compound, space group, theory, result
Y₂IrP, Amm2, ML-r2SCAN, plasma frequency 2.3 eV
Rb₂PbU₃O₁₂, R-3m, ML-r2SCAN, CBM effective mass 8 m₀